amorphous Bi62Nb38 oxide | ML-r²SCAN with HSE06's shift (remark: a learned potential made the glass; this method failed a lab check) | predicted Tauc band gap: 3.63 eV
amorphous Ni75Si25 oxide | ML-r²SCAN with HSE06's shift (remark: a learned potential made the glass; this method failed a lab check) | predicted Tauc band gap: 4.37 eV
amorphous strontium silicon oxynitride (Si/(Sr+Si) = 0.45, N/(N+O) = 0.7) | ML-r²SCAN with HSE06's shift (remark: a learned potential made the glass; this method failed a lab check) | predicted Tauc band gap: 3.38 eV
amorphous Al0.41W0.35Si0.24O2.145 | ML-r²SCAN with HSE06's shift (remark: a learned potential made the glass; this method failed a lab check) | predicted Tauc band gap: 4.45 eV
amorphous silicon aluminum oxynitride (Al/(Si+Al) = 0.08, N/(N+O) = 0.18) | ML-r²SCAN with HSE06's shift (remark: a learned potential made the glass; this method failed a lab check) | predicted Tauc band gap: 6.01 eV
amorphous Hf52Zr36Nb12 oxide | ML-r²SCAN with HSE06's shift (remark: a learned potential made the glass; this method failed a lab check) | predicted Tauc band gap: 4.51 eV
amorphous In0.19Ge0.34Si0.47 | ML-r²SCAN with HSE06's shift (remark: a learned potential made the glass; this method failed a lab check) | predicted Tauc band gap: 0.67 eV
amorphous Ti0.34Si0.33Al0.22Y0.11O1.835 | ML-r²SCAN with HSE06's shift (remark: a learned potential made the glass; this method failed a lab check) | predicted Tauc band gap: 4.48 eV
amorphous Lu0.76Si0.12Y0.06Hf0.06O1.59 | ML-r²SCAN with HSE06's shift (remark: a learned potential made the glass; this method failed a lab check) | predicted Tauc band gap: 5.31 eV
amorphous Nb88Hf12 oxide | ML-r²SCAN with HSE06's shift (remark: a learned potential made the glass; this method failed a lab check) | predicted Tauc band gap: 4.18 eV
amorphous La0.53Al0.47O1.5 | ML-r²SCAN with HSE06's shift (remark: a learned potential made the glass; this method failed a lab check) | predicted Tauc band gap: 5.58 eV
amorphous Hf0.43In0.29Mg0.2Ti0.08O1.655 | ML-r²SCAN with HSE06's shift (remark: a learned potential made the glass; this method failed a lab check) | predicted Tauc band gap: 4.20 eV
amorphous La0.94B0.06O1.5 | ML-r²SCAN with HSE06's shift (remark: a learned potential made the glass; this method failed a lab check) | predicted Tauc band gap: 4.91 eV
amorphous Zr40Hf32Y28 oxide | ML-r²SCAN with HSE06's shift (remark: a learned potential made the glass; this method failed a lab check) | predicted Tauc band gap: 5.25 eV
amorphous Zn0.38Ge0.29Si0.21W0.12O1.74 | ML-r²SCAN with HSE06's shift (remark: a learned potential made the glass; this method failed a lab check) | predicted Tauc band gap: 4.39 eV
amorphous In0.85Ti0.15O1.57 | ML-r²SCAN with HSE06's shift (remark: a learned potential made the glass; this method failed a lab check) | predicted Tauc band gap: 2.61 eV
amorphous Sn46In31Ge23 oxide | ML-r²SCAN with HSE06's shift (remark: a learned potential made the glass; this method failed a lab check) | predicted Tauc band gap: 2.41 eV
amorphous Ta54Ga33Ti13 oxide | ML-r²SCAN with HSE06's shift (remark: a learned potential made the glass; this method failed a lab check) | predicted Tauc band gap: 4.54 eV
amorphous B0.76Zn0.24O1.38 | ML-r²SCAN with HSE06's shift (remark: a learned potential made the glass; this method failed a lab check) | predicted Tauc band gap: 5.67 eV
amorphous zirconium hafnium oxynitride (Hf/(Zr+Hf) = 0.41, N/(N+O) = 0.41) | ML-r²SCAN with HSE06's shift (remark: a learned potential made the glass; this method failed a lab check) | predicted Tauc band gap: 3.20 eV
amorphous Pb0.2Si0.33P0.14Te0.33 | ML-r²SCAN with HSE06's shift (remark: a learned potential made the glass; this method failed a lab check) | predicted Tauc band gap: 0.79 eV
amorphous La0.51Hf0.45Zr0.04O1.745 | ML-r²SCAN with HSE06's shift (remark: a learned potential made the glass; this method failed a lab check) | predicted Tauc band gap: 5.37 eV
amorphous Hf59Si25Zr16 oxide | ML-r²SCAN with HSE06's shift (remark: a learned potential made the glass; this method failed a lab check) | predicted Tauc band gap: 5.53 eV
amorphous Ti0.81Nb0.14Zr0.05O2.07 | ML-r²SCAN with HSE06's shift (remark: a learned potential made the glass; this method failed a lab check) | predicted Tauc band gap: 4.03 eV
amorphous Si37Al32B31 oxide | ML-r²SCAN with HSE06's shift (remark: a learned potential made the glass; this method failed a lab check) | predicted Tauc band gap: 6.94 eV
amorphous Ni57Zr32Zn7P4 oxide | ML-r²SCAN with HSE06's shift (remark: a learned potential made the glass; this method failed a lab check) | predicted Tauc band gap: 4.57 eV
amorphous Co55In25W20 oxide | ML-r²SCAN with HSE06's shift (remark: a learned potential made the glass; this method failed a lab check) | predicted Tauc band gap: 3.80 eV
amorphous Ti0.76Ge0.16Nb0.08O2.04 | ML-r²SCAN with HSE06's shift (remark: a learned potential made the glass; this method failed a lab check) | predicted Tauc band gap: 4.10 eV
amorphous As36Ge24S40 | ML-r²SCAN with HSE06's shift (remark: a learned potential made the glass; this method failed a lab check) | predicted Tauc band gap: 1.38 eV
amorphous Zr60La21Ba16Ge3 oxide | ML-r²SCAN with HSE06's shift (remark: a learned potential made the glass; this method failed a lab check) | predicted Tauc band gap: 5.23 eV
amorphous Ge0.19Si0.53Se0.28 | ML-r²SCAN with HSE06's shift (remark: a learned potential made the glass; this method failed a lab check) | predicted Tauc band gap: 1.21 eV
amorphous Zr0.67Bi0.28Ti0.05O1.86 | ML-r²SCAN with HSE06's shift (remark: a learned potential made the glass; this method failed a lab check) | predicted Tauc band gap: 3.93 eV